# ML estimates for known or invented materials

ML-r²SCAN run on Ce2InS5 (space group Pbam) finished: vt = 2.66 km/s